# Output of a DFT surrogate for materials that may not exist

amorphous Al2O3-MgO-TiO2-SiO2 (molar ratio 31.6:38.2:18.4:11.8)
functional: an ML model of a learned potential
density: 3.00 g/cm³